1. Mo₁₂GaAl₃ (#47): ML-r2SCAN incompressibility 238 GPa
2. CaDySc4In6 (P21/m), (10-1) surface: an ML model of the study of adsorption in HSE06 (starting from r2SCAN's structures) adsorption energy E_ads of H at the HSE06 level -0.72 eV
3. ZnGe₂ (#64), neutral germanium vacancy defect (Vac_Ge), Ge-rich conditions: ML-r2SCAN formation energy E_f 0.66 eV
4. SrMg₂ (#227): ML-r2SCAN shear modulus 17.2 GPa
5. a-Bi₀.₇₆Ba₀.₁₇Sr₀.₀₇O₁.₃₈: ML-r2SCAN (remark: a learned potential made the glass) static relative permittivity 19.1
6. ZnAl₂GeN₄ (#121): ML-HSEsol static dielectric constant ε_0 8.7
7. Pnnm OsSb2(010) on Pmn21 Cu2CdSiSe4(110), fit 2: ML-r2SCAN+rVV10 with HSE06 band edges valence band offset E_v(OsSb₂) − E_v(Cu₂CdSiSe₄) 0.10 eV
8. Sn₂GeI₆ (#11), (101̄) facet, from the bulk band edges: ML-HSE06 VBM depth below vacuum 6.08 eV